# Approximate values from a learned model (not calculations)

ML-r2SCAN run on NiRhCaTe (I-4m2) finished: predicted band gap = 0.00 eV